Approximate values: calculated results with some random noise added.

Approximate r2SCAN+rVV10 | Fd-3m MgAl2O4(100) on Pca21 CoAsS(010) | interfacial work of separation | 2.0 J m-2
Entry for Sb substituting for As or P at the In0.5Ga0.5As/InP(001) interface (0.72×10¹⁴ atoms/cm²): approximate r²SCAN shift in band alignment of In0.5Ga0.5As with respect to InP = 0.02 eV.
In the case of CeO2 (111) [Fm-3m] on top of Bi2O2Se (101) [I4/mmm], the valence band offset E_v(CeO2) − E_v(Bi2O2Se) from approximate r2SCAN+rVV10 with HSE06 band edges is -2.5 eV.
As for a film of PbS (100) [Fm-3m] on Rb2S5 (001) [P212121], the interfacial work of separation with approximate r2SCAN+rVV10 comes out at 0.08 J m-2.
Going by approximate PBE0, the binding energy E_b ((W_{Hf}–O_{i})⁻ from W_{Hf}⁺ + O_{i}²⁻, energy cost of separating the pair) for W incorporated on the Hf sublattice complexed with the O self-interstitial in HfZrO4 (HZO) (Pc, No. 7, atomically ordered alloy) should be about 0.21 eV.
For the conduction band offset E_c(ZnS) − E_c(ZnS0.5625Se0.4375) for the ZnSe0.4375S0.5625/ZnS interface, strained to Zn0.875Cd0.125S (001), the approximate HSE06+SOC value is 0.03 eV.
The value we adopt for the approximate r2SCAN+rVV10 rigid work of separation of 1L MoSe2/Tl (0001) is 0.31 J m-2.
The entry for N incorporated on the O sublattice complexed with Zr incorporated on the Si sublattice in alpha-quartz silica records the approximate HSE binding energy E_b ((N_{O}–Zr_{Si})²⁺ from N_{O}⁺ + Zr_{Si}⁰ + h⁺, energy cost of separating the pair) as about 1.47 eV.
Evaluating the mean segregation energy ΔE_seg per point defect for a Σ3(112) grain boundary in Cu with O in hole 1 and O in hole 2 and O for its tight atom with approximate r²SCAN gives about -1.17 eV.
For reference, the approximate r²SCAN lowest site segregation energy ΔE_seg for Ba in Ir at 750 K is about -3.85 eV.
In approximate r²SCAN, the barrier to long-range migration in three dimensions associated with B migration by the vacancy mechanism in Si (Fd-3m, diamond-cubic, on Si's site, paired with a vacancy of Si, charge 0, unpaired electrons: 1) is about 3.27 eV.
The entry for interstitial Mn diffusion in tetragonal strontium titanate (triply positive, unpaired electrons: 4) records the approximate r²SCAN barrier to long-range migration in three dimensions as about 1.79 eV.
The approximate r²SCAN value of the energy with respect to the main interfacial site when substituting for phosphorus in the fourth atomic layer of InP for Se substituting for As or P at the In0.5Ga0.5As/InP(001) interface (1.43×10¹⁴ atoms/cm²) is -0.03 eV.
The approximate PBE0 value of the metastable (2+/3+) level relative to the valence band maximum for Nb incorporated on the Sn sublattice complexed with the O vacancy in cassiterite (tin dioxide) is about 3.2 eV.
The approximate r²SCAN result for the upper limit of the migration energy for three-dimensional diffusion of N migration by the interstitial mechanism in HfZrO4 (Pc, ordered ferroelectric, charge -3) is about 1.82 eV.
Going by approximate HSE, the (−/0) level relative to the valence band maximum for O incorporated on the P sublattice complexed with the P vacancy in GaP (gallium phosphide) (remark: the host may rearrange around O_P–v_P(0); O_P–v_P(-1) can rearrange into a lower defect; the host may rearrange around O_P–v_P(-1); O_P–v_P can rearrange into a lower defect) should be 1.9 eV.
Next is substitutional Sb on Ge or Si sites at the Ge/Si0.25Ge0.75(001) interface (0.79×10¹⁴ atoms/cm²) (remark: the alloy is an ordered stand-in), where approximate r²SCAN puts the segregation energy from bulk Ge at 0.05 eV.
The conduction band offset E_c(Si0.46875Ge0.53125) − E_c(Si0.65625Ge0.34375) for Si0.65625Ge0.34375/Si0.46875Ge0.53125 on Si(001), according to approximate HSE06+SOC, is about 0.1 eV.
